Values estimated by a neural network.

Q: What does ML-r²SCAN+rVV10 give for amorphous Nb66Ge23Zr11 oxide (remark: a learned potential made the glass)?
A: The E-modulus is 67 GPa.

Task: estimate the ML-r²SCAN+rVV10 result for amorphous C75H18Ca7 (2.152 g/cm3) (remark: a learned potential made the glass).
Answer: E-modulus 189 GPa

Task: estimate the ML-r²SCAN+rVV10 result for amorphous Al2O3-B2O3-Y2O3-SiO2 (molar ratio 70.8:10.4:7.5:11.3) (remark: a learned potential made the glass).
Answer: E-modulus 134 GPa

Q: What does ML-r²SCAN+rVV10 give for amorphous Te61Co33W6 oxide (remark: a learned potential made the glass)?
A: The E-modulus is 50.7 GPa.

Task: estimate the ML-r²SCAN+rVV10 result for amorphous In2O3-SnO2-HfO2-ZnO (molar ratio 48.1:31.1:11.9:8.9) (remark: a learned potential made the glass).
Answer: E-modulus 114 GPa

Task: estimate the ML-r²SCAN+rVV10 result for amorphous SiO2-In2O3-ZnO (molar ratio 50.6:17.6:31.8) (remark: a learned potential made the glass).
Answer: E-modulus 84 GPa

Q: What does ML-r²SCAN+rVV10 give for amorphous C48Si52 (2.468 g/cm3) (remark: a learned potential made the glass)?
A: The E-modulus is 208 GPa.

Q: What does ML-r²SCAN+rVV10 give for amorphous Sb35S35In23Se7 (remark: a learned potential made the glass)?
A: The E-modulus is 33.2 GPa.

Q: What does ML-r²SCAN+rVV10 give for amorphous Al0.84Y0.16O0.33N0.78 (remark: a learned potential made the glass)?
A: The E-modulus is 186 GPa.

Task: estimate the ML-DFT (r2SCAN) result for amorphous W80B16C4 (remark: a learned potential made the glass; the modulus is about 15% above a fully relaxed glass's).
Answer: E-modulus 254 GPa

Task: estimate the ML-DFT (r2SCAN) result for amorphous Co34Fe32B28Ta6 (remark: a learned potential made the glass; the modulus is about 15% above a fully relaxed glass's).
Answer: E-modulus 201 GPa

Task: estimate the ML-r²SCAN+rVV10 result for amorphous S73Sn27 (remark: a learned potential made the glass).
Answer: E-modulus 22.7 GPa

Task: estimate the ML-r²SCAN+rVV10 result for amorphous B0.25C0.5N0.09H0.16 (2.339 g/cm3) (remark: a learned potential made the glass).
Answer: E-modulus 269 GPa

Task: estimate the ML-r²SCAN+rVV10 result for amorphous Ge17Te28Sb50Si5 (remark: a learned potential made the glass).
Answer: E-modulus 29.1 GPa

Q: What does ML-DFT (r2SCAN) give for amorphous Fe75P10Ti9B6 (remark: a learned potential made the glass; the modulus is about 15% above a fully relaxed glass's)?
A: The E-modulus is 144 GPa.

Task: estimate the ML-r²SCAN+rVV10 result for amorphous Si71B22Al3Na4 oxide (remark: a learned potential made the glass).
Answer: E-modulus 53 GPa

Task: estimate the ML-r²SCAN+rVV10 result for amorphous Lu2O3-TiO2-ZrO2 (molar ratio 32.5:60.9:6.6) (remark: a learned potential made the glass).
Answer: E-modulus 122 GPa

Q: What does ML-r²SCAN+rVV10 give for amorphous Al65Mo25Y10 oxide (remark: a learned potential made the glass)?
A: The E-modulus is 113 GPa.

Q: What does ML-r²SCAN+rVV10 give for amorphous HfO2-Y2O3-TiO2 (molar ratio 57.6:17.6:24.7) (remark: a learned potential made the glass)?
A: The E-modulus is 133 GPa.

Q: What does ML-r²SCAN+rVV10 give for amorphous Ca43Fe37Si20 oxide (remark: a learned potential made the glass)?
A: The E-modulus is 75 GPa.

Task: estimate the ML-DFT (r2SCAN) result for amorphous Ta72B14Si14 (remark: a learned potential made the glass; the modulus is about 15% above a fully relaxed glass's).
Answer: E-modulus 200 GPa

Q: What does ML-r²SCAN+rVV10 give for amorphous HfO2-Ta2O5-Al2O3-Nb2O5 (molar ratio 56.1:21.6:12.9:9.4) (remark: a learned potential made the glass)?
A: The E-modulus is 117 GPa.

Q: What does ML-r²SCAN+rVV10 give for amorphous Ge30Se52Te18 (remark: a learned potential made the glass)?
A: The E-modulus is 16.5 GPa.

Task: estimate the ML-r²SCAN+rVV10 result for amorphous Te70W30 (remark: a learned potential made the glass).
Answer: E-modulus 31.7 GPa

Task: estimate the ML-r²SCAN+rVV10 result for amorphous Si55Zr45 oxide (remark: a learned potential made the glass).
Answer: E-modulus 83 GPa

Q: What does ML-r²SCAN+rVV10 give for amorphous Sb54Ge39Ag7 (remark: a learned potential made the glass)?
A: The E-modulus is 45.4 GPa.

Task: estimate the ML-r²SCAN+rVV10 result for amorphous Al2O3-ZnO (molar ratio 39.9:60.1) (remark: a learned potential made the glass).
Answer: E-modulus 119 GPa

Task: estimate the ML-r²SCAN+rVV10 result for amorphous ZnO-In2O3-Ga2O3 (24.1 mol% In2O3 and 13.8 mol% Ga2O3, balance ZnO) (remark: a learned potential made the glass).
Answer: E-modulus 101 GPa

Q: What does ML-r²SCAN+rVV10 give for amorphous B45N44H8Ta3 at 2.475 g/cm³ (remark: a learned potential made the glass)?
A: The E-modulus is 248 GPa.

Task: estimate the ML-r²SCAN+rVV10 result for amorphous Co53Hf35Mg12 oxide (remark: a learned potential made the glass).
Answer: E-modulus 123 GPa

Task: estimate the ML-r²SCAN+rVV10 result for amorphous La2O3-Bi2O3-TiO2 (molar ratio 44.5:37.3:18.2) (remark: a learned potential made the glass).
Answer: E-modulus 58 GPa

Task: estimate the ML-r²SCAN+rVV10 result for amorphous Se45Ge30As16Ga9 (remark: a learned potential made the glass).
Answer: E-modulus 31.1 GPa